Estimates from a network trained on simulations for materials that may not exist (not simulated directly):

| crystal | space group | theory | remark | highest zone-center phonon frequency [cm⁻¹] |
|---|---|---|---|---|
| CaO2 (calcium peroxide) | #136 | ML-PBE0 | without LO-TO splitting | 923 |
| MnO4Tl2 | #227 | ML-r²SCAN+U | without LO-TO splitting | 561 |
| C10GeMo2Ta10 | #139 | ML-r²SCAN | without LO-TO splitting | 688 |
| HgSe (mercury selenide) | #136 | ML-r²SCAN | without LO-TO splitting | 179 |
| Ti2SiC | P63/mmc | ML-r²SCAN | without LO-TO splitting | 661 |
| Li2MgSiO4 (lithium magnesium orthosilicate) | #31 | ML-r²SCAN+U | without LO-TO splitting | 939 |
| Ca3Ni2O6 | #167 | ML-r²SCAN+U | without LO-TO splitting | 623 |
| Ag2Be2O3 | #14 | ML-r²SCAN | without LO-TO splitting | 936 |
| MgF2 (magnesium fluoride) | #62 | ML-r²SCAN+rVV10 | without LO-TO splitting | 557 |
| KO3Ru | #221 | ML-r²SCAN | without LO-TO splitting | 565 |
| Mg24O32PbZn7 | #221 | ML-r²SCAN | without LO-TO splitting | 619 |
| CoO6SbSr2 | #2 | ML-r²SCAN+U | without LO-TO splitting | 766 |
| ZnZrF6 (zinc hexafluorozirconate) | #148 | ML-r²SCAN+U | without LO-TO splitting | 635 |
| Ba3ZrV4Se4O27 | R-3m | ML-r²SCAN+U | without LO-TO splitting | 970 |
| SrAg6O4 | Pnna | ML-r²SCAN | without LO-TO splitting | 517 |
| MoRh3 | #194 | ML-r²SCAN | without LO-TO splitting | 233 |
| GaN3Sc2 | #194 | ML-r²SCANh | without LO-TO splitting | 745 |
| Ba2Ge2MgO7 | #15 | ML-r²SCAN | without LO-TO splitting | 837 |
| Ag5LaS6Sr2 | #12 | ML-r²SCAN | without LO-TO splitting | 318 |
| Hf2RbScSe6 | #162 | ML-r²SCAN+rVV10 | without LO-TO splitting | 257 |
| BrNO4Sr2 | #57 | ML-r²SCAN | without LO-TO splitting | 1385 |
| La2MnO6Sr | #65 | ML-r²SCAN+U | without LO-TO splitting | 708 |
| AgRhSe2 | #2 | ML-r²SCAN | without LO-TO splitting | 260 |
| LaSn3 (lanthanum tristannide) | #221 | ML-r²SCAN | without LO-TO splitting | 135 |
| AgBa3S7SbTe2 | #167 | ML-r²SCAN+rVV10 | without LO-TO splitting | 333 |
| CuPtS2 | #10 | ML-r²SCAN+rVV10 | without LO-TO splitting | 408 |
| LuMoO4 | C2/c | ML-r²SCAN+rVV10 | without LO-TO splitting | 807 |
| NiB2 | Fddd | ML-r²SCAN | without LO-TO splitting | 902 |
| Li3PO4 (lithium phosphate) | #121 | ML-r²SCAN | without LO-TO splitting | 976 |
| As2Cr3O2Ra2 | #139 | ML-r²SCAN | without LO-TO splitting | 416 |
| Al2CFFe2Se2 | #1 | ML-r²SCAN | without LO-TO splitting | 784 |
| Cs2FrCdF6 | Amm2 | ML-r²SCAN+U | without LO-TO splitting | 415 |